Estimated by a model fitted to DFT

Within estimated r2SCAN+rVV10, a film of orthorhombic BiTi8O7(010) on rhombohedral RbLaS2(0001) (remark: this method failed a lab check: work of separation) is found to have a W_sep of 0.47 J/m^2. a film of hexagonal Nb2GaC(0001) on orthorhombic CoGe2(201) was studied in estimated r2SCAN+rVV10, where its W_sep equals 4.39 J/m^2. Within estimated r2SCAN+rVV10, a film of orthorhombic Ca3GeO(110) on cubic C(111) is found to have a W_sep of 2.66 J/m^2. Within estimated r2SCAN+rVV10, a film of trigonal Ni2In3(10-10) on trigonal BaZnO2(10-10) (remark: this method failed a lab check: work of separation) is found to have a W_sep of 1.31 J/m^2. Within estimated r2SCAN+rVV10, a film of rhombohedral AlF3(0001) on orthorhombic SrCaSi(001) is found to have a W_sep of 1.61 J/m^2. a film of hexagonal YCu5(0001) on proustite Ag3AsS3(11-20) was studied in estimated r2SCAN+rVV10 (remark: this method failed a lab check: work of separation), where its W_sep equals 2.12 J/m^2. a film of hexagonal Pm(0001) on cubic TaC(100) was studied in estimated r2SCAN+rVV10, where its W_sep equals 2.65 J/m^2. Within estimated r2SCAN+rVV10, the HfN(110)–Ca(111) interface (remark: this method has passed no lab check, and failed one on pairs that react) is found to have a W_sep of 2.66 J/m^2.